Estimated by a model fitted to DFT

Q: What does surrogate r2SCAN+rVV10 give for cubic PbS(100) on orthorhombic BaZnOS(010)?
A: The work of separation is 0.43 J/m².